Crystal & Method & Remark & Predicted optical band gap (Tauc) [eV] \\
\hline
amorphous Si60Ca28Zr12 oxide & ML-r²SCAN with HSE06's shift & a learned potential made the glass; this method failed a lab check & 5.9 \\
a-(TiO$_{2}$)$_{0.864}$(Al$_{2}$O$_{3}$)$_{0.097}$(La$_{2}$O$_{3}$)$_{0.04}$ & ML-r²SCAN with HSE06's shift & a learned potential made the glass; this method failed a lab check & 4.1 \\
amorphous Sb20Te58Se22 & ML-r²SCAN with HSE06's shift & a learned potential made the glass; this method failed a lab check & 0.6 \\
amorphous Si47Mo25B24Ti4 oxide & ML-r²SCAN with HSE06's shift & a learned potential made the glass; this method failed a lab check & 4.5 \\